ML estimates for materials that may not exist (not calculations):

| Formula | Symmetry | Method | Direct-transition absorption onset at α = 1 × 10⁴ cm⁻¹ [eV] |
|---|---|---|---|
| UKRbS₄ | Cmcm | ML-r2SCAN+rVV10 shifted to the HSE06 gap | 1.32 |
| SrMg2AsP | I4mm | ML-r2SCAN shifted to the HSE06 gap | 2.26 |
| Na₂H₄TeO₆ (sodium tellurate dihydrate) | C2/c | ML-r2SCAN+rVV10 shifted to the HSE06 gap | 5.32 |
| GaBN₂ | Ccc2 | ML-r2SCAN shifted to the HSE06 gap | 4.93 |
| ordered SbTe₁.₅S₀.₅ | P3m1 | ML-r2SCAN+rVV10 shifted to the HSE06 gap | 0.77 |
| ZnCaFr₂I₂N₄ | P4/mbm | ML-r2SCAN shifted to the HSE06 gap+SOC | 3.02 |
| ordered Rb₀.₅Cs₁.₅Te | C2/m | ML-r2SCAN+rVV10 shifted to the HSE06 gap | 3.00 |
| V₄ZnMnO₁₂ | C2 | ML-r2SCAN+U shifted to the HSE06 gap | 2.65 |
| SnCuBr₃ | C2/m | ML-r2SCAN+rVV10 shifted to the HSE06 gap | 2.79 |
| TiMn₃CaNi₃O₁₂ | Pma2 | ML-r2SCAN+U shifted to the HSE06 gap | 2.51 |
| Fr2AgFe3F12 | R-3m | ML-r2SCAN shifted to the HSE06 gap | 3.58 |
| Pb₂GeS₄O₁₂ | P2₁/c | ML-r2SCAN shifted to the HSE06 gap | 4.92 |
| PbAu₂BaTe₂S₂ | C2 | ML-r2SCAN+rVV10 shifted to the HSE06 gap | 1.54 |
| KRb7Li4Ga4P8 | R-3 | ML-r2SCAN shifted to the HSE06 gap | 2.17 |
| In₁₃Li₃Cs₂Te₂₂ | Pn3̄ | ML-r2SCAN+rVV10 shifted to the HSE06 gap | 1.62 |
| WAsPSe₂ | P3m1 | ML-r2SCAN+rVV10 shifted to the HSE06 gap | 1.69 |
| TaHgLiS₄ | I4̄ | ML-r2SCAN+rVV10 shifted to the HSE06 gap | 3.14 |
| AgCd₃Sc₃Mg₅Se₆O₂₄ | C2/c | ML-r2SCAN shifted to the HSE06 gap | 4.67 |
| CsNaCdH4 | Cmcm | ML-r2SCAN shifted to the HSE06 gap | 4.35 |
| HgK₂Rb₂Sb₂ | R3̄m | ML-r2SCAN+rVV10 shifted to the HSE06 gap | 2.01 |
| Ga₆Ca₂Se₅S₄ | P2₁ | ML-r2SCAN+rVV10 shifted to the HSE06 gap | 2.91 |
| Mg₂LiRbAs₂ | P3̄m1 | ML-r2SCAN shifted to the HSE06 gap | 2.06 |
| MoGa₂Se₉ | Pccn | ML-r2SCAN+rVV10 shifted to the HSE06 gap | 1.57 |
| Al₂RbCsSe₂O₂ | Cc | ML-r2SCAN shifted to the HSE06 gap | 4.53 |
| Cd₂SrCs₃F₉ | P3̄m1 | ML-r2SCAN shifted to the HSE06 gap | 7.13 |
| Pb₂SeCl₂ | R3̄m | ML-r2SCAN shifted to the HSE06 gap+SOC | 1.72 |
| Ca₃GeO₆ | Cmc2₁ | ML-r2SCAN+rVV10 shifted to the HSE06 gap | 4.61 |
| Ni5(SeO3)4Cl2 | P-1 | ML-r2SCAN+U shifted to the HSE06 gap | 4.70 |
| Cs3Rb(SeO3)2 | P-3m1 | ML-r2SCAN shifted to the HSE06 gap | 5.60 |
| C₁₈Cs₁₀Be₂N₄O₁₂ | P1̄ | ML-r2SCAN+rVV10 shifted to the HSE06 gap | 3.08 |
| CsAsH₄ | Cmcm | ML-r2SCAN shifted to the HSE06 gap | 3.39 |
| MoBiO₄Cl | C2/m | ML-r2SCAN shifted to the HSE06 gap | 4.40 |